Machine-learning estimates, not calculations

{"formula": "cubic Si(110)/tetragonal Dy2O2Te(103) junction", "xc": "ML-r2SCAN+rVV10", "work of separation [J/m²]": 1.44}